Estimates, from a fitted model

# ML-estimated volume per atom [Å³]; ML-estimated maximum zone-centre phonon frequency [cm-1]; ML-estimated point of fusion [K]; ML-estimated thermal conductivity [W/(m K)]
K0.4Na0.6ErO2 14.41 525 2145 3.87
GeBiO3F 14.14 857 1092 1.36
HgWO3.8S0.2 14.20 963 1045 1.32
Ba2ZnBiO6 14.36 629 1632 2.81
Sm2CuTe2Se2O14 14.27 929 1271 2.17
Zn4CsSbO7 13.89 738 1688 2.32
MnMg (Pm-3m) 17.50 283 1215 19.4
Na2LiBH6O4F4 9.52 2967 602 1.11
tetragonal Ba3PbO5 (P4/ncc, no. 130) 18.70 595 1771 1.25
K3AlV2O8 15.11 980 1315 2.05
CsTiBr4 33.7 262 826 0.53
trigonal Hf10Ga6C (P-31m, no. 162) 18.64 461 1957 8.8
Ba9IrH7Br2O 27.4 739 1014 0.85
Ca2ZnIrO6 11.67 733 1637 2.76
LiGdTa4O12 11.91 897 1954 2.33
SrDyFeCuO5 12.17 652 1778 4.15
K2PbCl6 28.7 293 671 0.80
LiTmGeO4 12.05 826 1756 4.34
monoclinic H8SeNClO2 (P21/c, no. 14) 10.39 3316 431 1.00
LuCoW2O8 11.56 887 1654 2.78
cubic LuFe (Pm-3m, no. 221) 18.64 192 1533 17.1
EuCoO3 10.76 630 1859 5.9
CuOsH4C4N2O4 12.24 3073 643 2.52
CsPdCuF7 15.63 637 757 1.27
NbPt2Cd 16.38 215 1775 30.7
Sr3CuPtNi6 17.47 263 1220 18.7
Eu2Sb3Pt9 19.20 190 1612 10.0
MoSe2O9 14.57 1073 544 2.51
Rb2TiH3O4F 13.99 2655 789 1.04
NdCPd3 15.28 517 1502 11.1
SiHg 21.2 347 663 17.1
Ni3In1.9Ga0.1Se2 17.04 265 1072 8.5